Rough figures, taken from calculations and perturbed at random

| formula | system | method | transition level above valence band (+1/0) [eV] |
|---|---|---|---|
| m-hafnium oxide | Si-on-Hf substitution adjacent to a native O interstitial | approximate DFT-HSE06 | 1.19 |